crystal  method  remark  Schottky barrier Φn [eV]
cubic VN(100) deposited on tetragonal Cu2HgGeS4(103)  ML-r2SCAN+rVV10 with HSE06 band edges  this method failed a lab check  0.31
L12 ScRh3(100) deposited on hexagonal AlN(10-10)  ML-r2SCAN+rVV10 with HSE06 band edges  this method failed a lab check  3.06
fcc Al(110) deposited on tetragonal CdSnP2(110)  ML-r2SCAN+rVV10 with HSE06 band edges  this method failed a lab check  0.29
P213 CoSi(110) on P63/m Si3N4(10-10)  ML-r2SCAN+rVV10 with HSE06 band edges  this method failed a lab check  3.69
hexagonal SrPd5(10-10) deposited on cubic PbSe(100)  ML-r2SCAN+rVV10 with HSE06 band edges  this method failed a lab check  0.06
MAX-phase Zr2InN(0001) deposited on tetragonal Cu2ZnSnSe4(100)  ML-r2SCAN+rVV10 with HSE06 band edges  this method failed a lab check  0.13
delafossite PtCoO2(11-20) deposited on orthorhombic AlO2H(100)  ML-r2SCAN+rVV10 with HSE06 band edges  this method failed a lab check  4.13
hexagonal Ta4AlC3(0001) deposited on orthorhombic AlTaO4(010)  ML-r2SCAN+rVV10 with HSE06 band edges  this method failed a lab check  0.55
C15 LuIr2(100) deposited on tetragonal KAgO(101)  ML-r2SCAN+rVV10 with HSE06 band edges  this method failed a lab check  0.45
R-3m PdCoO2(01-15) on Pnma GeS(100)  ML-r2SCAN+rVV10 with HSE06 band edges  this method failed a lab check  0.70
cubic LaS(100) deposited on hexagonal CuAlO2(10-10)  ML-r2SCAN+rVV10 with HSE06 band edges  this method failed a lab check  0.71
tetragonal YSi2(103) deposited on monoclinic As2Se3(010)  ML-r2SCAN+rVV10 with HSE06 band edges  this method failed a lab check  0.86
C40 NbGe2(0001) deposited on monoclinic V2O5(001)  ML-r2SCAN+rVV10 with HSE06 band edges  this method failed a lab check  0.32
fcc Ag(111) deposited on chalcopyrite AgAlTe2(110)  ML-r2SCAN+rVV10 with HSE06 band edges  this method failed a lab check  1.06
hexagonal Ti2AlC(0001) deposited on monoclinic HfO2(111)  ML-r2SCAN+rVV10 with HSE06 band edges  this method failed a lab check  1.01
cubic ScPt3(111) deposited on orthorhombic SrCO3(001)  ML-r2SCAN+rVV10 with HSE06 band edges  this method failed a lab check  2.49